Estimates for ideal, clean interfaces

Formula; Theory; Work of separation [J/m²]
nickel antimonide (10-10) on top of TiRu (110); ML-predicted r²SCAN+rVV10; 2.58
Al₅C₃N (0001) on top of Ca₂AsI (0001); ML-predicted r²SCAN+rVV10; 0.22